1. Cd0.8125Zn0.1875Te–Mg0.25Cd0.75Te heterointerface (substrate: Cd0.3125Mg0.6875S0.1875Te0.8125(001)): ML-HSE06+SOC (remark: this method failed a lab check) E_c(Cd0.75Mg0.25Te) - E_c(Zn0.1875Cd0.8125Te) 0.14 eV
2. zirconium silicon sulfide/palladium diselenide monolayer contact: ML-r²SCAN+rVV10 with HSE06 band edges (remark: this method failed a lab check) n-type SBH 1.10 eV
3. K4Mg5Mn3F22 (Cc): ML-r²SCAN+U hole effective mass m_h* 29.9 m_0
4. orthorhombic yttrium orthoferrite (001)/tetragonal InGaSb2(100) [zincblende (110)]: ML-r²SCAN+rVV10 with HSE06 band edges E_v(YFeO3) - E_v(InGaSb2) -2.58 eV
5. TiAlLaSrO6 (I-4), (100) surface, from the bulk band edges: ML-HSE06 hybrid DFT ionization energy 7.28 eV
6. iridium oxide (110)/tungsten diselenide monolayer contact: ML-r²SCAN+rVV10 work of separation without relaxation 0.52 J m⁻²
7. LaCaNaCl6 (P-31c): ML-r²SCAN+rVV10 hole effective mass m_h* 4.3 m_0
8. Al3Y2Ge2 (C2/m), (31-1) surface: an ML model of the study of adsorption in HSE06+D4 (starting from r²SCAN's structures) ΔE_ads(OH) at the HSE06-D4 level -1.70 eV